Sr3Ag3GeP2 in No. 189; ML-r²SCAN; cell volume per atom 23 A^3/atom
C6H9NO6 in No. 9; ML-r²SCAN+rVV10; cell volume per atom 8.5 A^3/atom
MgHgScAlS5 in P21/m; ML-optB86b-vdW; cell volume per atom 22 A^3/atom
CsMoF6 in No. 12; ML-r²SCAN+U; cell volume per atom 20 A^3/atom
Ba2Sr2B2IN4Cl in P21; ML-r²SCAN; cell volume per atom 24 A^3/atom
Hf4Si3AsTe4 in No. 111; ML-GGA-PBEsol; cell volume per atom 22 A^3/atom
K2Pt3SnS6 in No. 8; ML-r²SCAN+rVV10; cell volume per atom 24 A^3/atom
K3NiF6 in P21/c; ML-r²SCAN+U; cell volume per atom 16 A^3/atom